| Compound | Method | Unrelaxed interfacial cleavage energy [J/m^2] |
|---|---|---|
| Ir(100)/ML BiOI junction | ML-r2SCAN+rVV10 | 0.97 |
| TiS2/ML α-In2Se3 (tetrahedral In down) junction | ML-r2SCAN+rVV10 | 0.24 |
| Nb(110)/ML Bi2Se3 junction | ML-r2SCAN+rVV10 | 5.31 |
| Mg(10-10)/ML HfSe2 junction | ML-r2SCAN+rVV10 | 0.64 |